Formula & Theory & Remark & Result \\
\hline
PbZrO3/KNbO3 on Ba0.5Pb0.5ZrO3(001) & an ML model of a dielectric-dependent hybrid + spin-orbit coupling & this method failed a lab check & conduction band offset of KNbO3 with respect to PbZrO3 -1.31 eV \\
β-(AlxGa1−x)2O3 (x = 0.125)/β-Al0.75In0.5Ga0.75O3 heterojunction, (010) orientation, at the in-plane lattice constant of β-AlIn0.25Ga0.75O3 & an ML model of a dielectric-dependent hybrid + spin-orbit coupling & this method failed a lab check & conduction band offset of β-Al0.75In0.5Ga0.75O3 with respect to β-Al0.25Ga1.75O3 -0.32 eV \\